Crystal & Symmetry & Case & Functional & Remark & Result \\
\hline
amorphous SiO2/HfO2 with an oxide layer of 75% Sn and 25% Ca & - & - & ML-r2SCAN & a learned potential made the glass; this method failed a lab check; the HfO2 is largely crystalline & gate threshold voltage shift -0.253 V \\
tin niobate (SnNb$_2$O$_6$) & R3 & - & ML-r2SCAN & without LO-TO splitting & maximum zone-center phonon frequency (no LO-TO splitting) 902 cm⁻¹ \\
Mo4CP2 & Pbam & (110) surface & ML-r2SCAN & - & work function Φ 4.71 eV \\
Nb$_4$MoRu$_3$ & Pmmm & - & ML-r2SCAN & - & predicted band-gap energy 0.00 eV \\
GaAg$_3$Fe$_4$ & P$\bar{1}$ & - & ML-r2SCAN & - & predicted band-gap energy 0.00 eV \\
K2Ca3Sb10O25 & Pbca & (021) surface & ML-r²SCAN+rVV10 & - & surface energy per unit area 1.01 J m⁻² \\
CsHfCo2As3 & R-3m & - & ML-r2SCAN & - & predicted band-gap energy 0.00 eV \\
Si3N4 & Fd-3m & N on Si's site & ML-DD-RSH-CAM & further charges may be stable & trap level E$_t$ − E$_v$ (+/0) 2.06 eV \\